Machine-learning estimates, not calculations

wurtzite AlN, nearest-neighbor pair of interstitial Al and Sc on the Al site
functional: estimated HSE06
remark: shallow levels aren't counted
0/-1 thermodynamic level (from VBM): 4.93 eV

germanium, interstitial Cr next to interstitial F
functional: estimated HSE06
binding energy with the Fermi level at mid-gap: 0.69 eV